1. botallackite (Cu₂(OH)₃Cl): ML-r2SCAN+U predicted smallest valence-to-conduction band separation at the same k-point 2.11 eV
2. CaMg₂(PO₄)₂ in #2: ML-DFT-r2SCAN total infrared absorption intensity 8006 km/mol
3. cerium cobalt copper oxide CeCoCu₂O₈ in #8: ML-r2SCAN+U shifted to the HSE06 gap predicted energy difference ΔE (absorption onset minus band gap) 0.089 eV
4. lithium copper phosphide Li₃CuP₃ in #12: ML-DFT-r2SCAN absorption cross section per unit volume of a small sphere in water from 700 to 1350 nm 11.0 μm²/μm³
5. actinium fluoride AcF₃ in #15, at 300 K: ML-r2SCAN+rVV10 phonon thermal diffusivity Dph 1.19 mm²/s
6. calcium copper zinc oxide Ca₇Cu₈ZnO₁₆ in #42: ML-r2SCAN+U saturation magnetic polarisation Js 0.002 T
7. yttrium manganese tin phosphide YMn₂SnP in #63: ML-DFT-r2SCAN 44 component of the elastic stiffness tensor in Voigt notation 36.1 GPa
8. Mg₇Hg₁₆ZnTe₁₆S₈ in #6: ML-HSEsol volume per atom 29.9 Å³ per atom
9. Mg-Au-Zn compound Mg₄AuZn₃ in #166: ML-DFT-r2SCAN width of the hyperbolic region 0.000 eV
10. calcium gallium tantalum nitride Ca₂GaTaN₄ in #55: ML-DFT-HSE06 index of refraction (n) 2.30
11. Zr-Ni-Ru-Ga compound ZrNiRuGa in #216: ML-DFT-r2SCAN Im ε_inter at ħω = 0.75 eV 29.8
12. La-Ag-Al compound La₃Ag₂Al₄ in #12: ML-DFT-r2SCAN unscreened Drude plasma frequency ħω_p 2.54 eV